Predictions of a model fitted to DFT for possibly hypothetical materials

compound  space group  system  method  remark  result
tetragonal digallium pentatelluride (Ga2Te5)  #126  tellurium vacancy hopping, ion charge: -2, path: the easiest  ML-HSE06 on a learned potential's paths  -  migration barrier 0.79 eV
(113)-oriented monoclinic YAu3O3 surface  #11  -  ML-DFT-r2SCAN  -  workfunction 5.30 eV
a-SiO2-TeO2 (molar ratio 94:6)  -  -  ML-DFT-r2SCAN  a learned potential made the glass  static relative permittivity 4.07
(110)-oriented tetragonal CaY3Ag4 surface  #123  -  ML-DFT-PBEsol  -  workfunction 3.28 eV
In3AlAs4  P-43m  Si on As's site  ML-r2SCAN+rVV10 with HSE06 band edges  further charges may be stable  (0/-1) CTL above the VBM 0.07 eV
orthorhombic Sr3Si2W3Se12  #26  -  ML-DFT-HSE06  -  estimated Eg 1.50 eV
film of amorphous La0.6Ca0.4O1.3 on 4H-SiC  -  -  ML-r2SCAN with hybrid band edges  a learned potential made the glass; this method failed a lab check  electron barrier from 4H-SiC into La0.6Ca0.4O1.3 -0.27 eV
C9H3Br3F4O5  P21  -  ML-r2SCAN+rVV10  -  CBM effective mass 7.5 m0
cubic LiMgPb  #216  -  ML-DFT-r2SCAN  -  estimated Eg 0.00 eV
(10-10)-oriented hexagonal Ta32N3 surface  #176  -  ML-DFT-r2SCAN  -  E_surf 2.72 J m-2
HgCdTe2  R3m  -  ML-DFT-r2SCAN  -  elastic shear modulus 13.7 GPa
trigonal HfZr4ScAgTe7Se2  #149  -  ML-DFT-r2SCAN  -  E_form -1.09 eV/atom
monoclinic SrCu2GeSi  #12  -  ML-DFT-r2SCAN  -  estimated Eg 0.00 eV
stack with a mixed oxide of cesium (50%) and titanium (50%) between amorphous SiO2 and amorphous HfO2  -  -  ML-DFT-r2SCAN  a learned potential made the glass; this method failed a lab check; the HfO2 is largely crystalline  ΔVT -1.132 V
amorphous Ti44W49Si7  -  -  ML-DFT-r2SCAN  a learned potential made the glass; the modulus is about 15% above a fully relaxed glass's  Young's modulus of elasticity 148 GPa
rhombohedral Sr7CaZr2O12  #155  -  ML-DFT-r2SCAN  -  elastic shear modulus 62 GPa